A fitted model's guesses for materials that may not exist.

We ran ML-DFT (r2SCAN) on PtSb in contact with a-HfSiO4 (remark: a learned potential made the glass) and found that its unrelaxed work of separation is 0.10 J/m^2.
We ran ML-r2SCAN+rVV10 on bilayer CoNiTe4 (remark: this method failed a lab check) and found that its interlayer separation energy is 0.713 J/m^2.
We ran ML-DFT (r2SCAN) on a dilute Si dopant in zirconium (Zr) (P63/mmc) and found that its dissolution energy from the elemental solute is -0.98 eV.
When Ba1 Pt1 Ra1 (10-17) (R3m) is calculated with ML-RPBE, the DFT-RPBE HCOO adsorption energy is -2.76 eV.
When Ag4 In4 O32 S7 Te1 (Cm) is calculated with ML-DFT (r2SCAN), the electronic dielectric permittivity εel (r2SCAN meta-GGA) is 2.97.
We ran ML-DFT (r2SCAN) on Cu2 Ni3 Sc1 (110) (Cmmm) and found that its r2SCAN-calculated hydrogen adsorption energy ΔE_H is -0.88 eV.
When Cs1 F6 K1 Tc1 (P-31c) is calculated with ML-hybrid DFT (HSE06), the ε_inf is 2.03.
We ran ML-r2SCAN, quasi-harmonic to first order on CdPdO3 (Cmcm) and found that its average linear CTE at 300 K (r2SCAN) is 7.7 ppm/°C.
When the (100) surface of ScZr2N4 (I-42d) is calculated with ML-DFT (r2SCAN), the work function φ is 3.96 eV.
We ran ML-r2SCAN on a learned potential's paths on O migration by the vacancy mechanism in Li2Mg2O3 (P-1) (charge: 2, path: the easiest) and found that its barrier height for migration is 1.34 eV.
When In2 Mn1 O6 Pb1 (P21/c) is calculated with ML-r2SCAN+U and PBEsol+U, the static relative permittivity is 28.7.
We ran ML-DFT (r2SCAN) on the In–Al antisite pair in ordered Al0.5In0.5Zn (Fm-3m) (charge: 0) and found that its formation energy of a close antisite pair is 0.00 eV.
We ran ML-r2SCAN+rVV10 on Br4 Li1 Sb1 (C2/c) and found that its electron band mass is 1.15 m_e.
We ran ML-r2SCAN with HSE06's shift on amorphous C54Ge46 oxide (remark: a learned potential made the glass; this method failed a lab check) and found that its predicted optical band gap (Tauc) is 5.65 eV.
When amorphous Hf87Zr8N5 oxynitride with 55% N is calculated with ML-r2SCAN+rVV10 (remark: a learned potential made the glass), the mass density (ρ) is 9.57 g/cm³.
When Ba1 Cu6 H4 O5 Y2 (010) (P-1) is calculated with ML-r2SCAN+rVV10, the ionization potential (IP) is 4.09 eV.
When Ge5 Mg7 Sr3 Tc1 (Cmme) is calculated with ML-DFT (r2SCAN), the ωp is 2.03 eV.
We ran ML-DFT (r2SCAN) on the (001) surface of indium disilicate (In2Si2O7) (P21/m) (from the bulk band edges) and found that its ionization potential (IP) is 8.46 eV.
We ran ML-DD-r2SCANH with spin-orbit coupling on YGeTe3 (P21/c) and found that its predicted band gap is 1.36 eV.
When amorphous SiO2/HfO2 with an oxide layer of 50% Bi and 50% Sc is calculated with ML-DFT (r2SCAN) (remark: a learned potential made the glass; this method failed a lab check; the HfO2 is largely crystalline), the threshold voltage shift is -0.457 V.
When Ca2 Ga12 Pd5 (10-11) (R-3m) is calculated with an ML model of the study of adsorption in HSE06+D4 (starting from r2SCAN's structures), the E_ads of OH (HSE06+D4) is -1.06 eV.
We ran ML-hybrid DFT (HSE06) on melt-quenched amorphous GaAsSeS (atomic ratio Ga:As:Se:S = 5:26:23:46) (remark: a learned potential made the glass) and found that its predicted gap without tail states is 2.32 eV.
When Al1 Ru4 Si3 (Pm) is calculated with ML-DFT (r2SCAN), the predicted band gap is 0.00 eV.
We ran ML-r2SCAN+rVV10 on Tl3BeCl5 (I4/mcm) and found that its predicted band gap is 3.85 eV.